Surrogate-model predictions for known or invented materials (not first-principles results):

Task: estimate the ML-HSE06 result for a-Si₀.₇Y₀.₂₁La₀.₀₉O₁.₁₅N₀.₄₇ (remark: a learned potential made the glass).
Answer: estimated bandgap with tail states 4.58 eV

Task: estimate the ML-r²SCAN result for TiSb (Fm-3m).
Answer: rigidity modulus 44.4 GPa